Predictions of a model fitted to DFT for possibly hypothetical materials (not calculations).

Hg0.6875Cd0.3125Te/CdSe0.5625Te0.4375 on CdTe(001); ML-HSE06 with spin–orbit coupling (remark: this method failed a lab check); electron barrier from Hg₀.₆₈₇₅Cd₀.₃₁₂₅Te into CdSe₀.₅₆₂₅Te₀.₄₃₇₅ 0.45 eV
In₀.₁₈₇₅Ga₀.₈₁₂₅P₀.₅Sb₀.₅/Si₁₋ₓGeₓ (x = 0.6875) heterojunction on Ge(001); ML-HSE06 with spin–orbit coupling (remark: this method failed a lab check); electron barrier from In₀.₁₈₇₅Ga₀.₈₁₂₅P₀.₅Sb₀.₅ into Si₀.₃₁₂₅Ge₀.₆₈₇₅ -0.34 eV
Si₀.₀₆₂₅Ge₀.₈₄₃₇₅Sn₀.₀₉₃₇₅/In₀.₃₁₂₅Ga₀.₆₈₇₅As₀.₃₁₂₅P₀.₆₈₇₅ heterojunction on GaAs(110); ML-HSE06 with spin–orbit coupling (remark: this method failed a lab check); electron barrier from Si₀.₀₆₂₅Ge₀.₈₄₃₇₅Sn₀.₀₉₃₇₅ into In₀.₃₁₂₅Ga₀.₆₈₇₅As₀.₃₁₂₅P₀.₆₈₇₅ 0.23 eV
InAs/Al₀.₃₇₅Ga₀.₆₂₅As₀.₃₁₂₅Sb₀.₆₈₇₅ heterojunction on GaSb(110); ML-HSE06 with spin–orbit coupling (remark: this method failed a lab check); electron barrier from InAs into Al₀.₃₇₅Ga₀.₆₂₅As₀.₃₁₂₅Sb₀.₆₈₇₅ 0.85 eV